Machine-learning estimates, not calculations

| formula | method | remark | work of separation [J/m²] |
|---|---|---|---|
| RbBr (110) with a Cu2O (110) overlayer | ML-r2SCAN+rVV10 | - | 0.75 |
| Bi (0001)/fluorite-structured CaF2 (110) interface | ML-r2SCAN+rVV10 | this method failed a lab check: a work of adhesion's change between two substrates | 0.24 |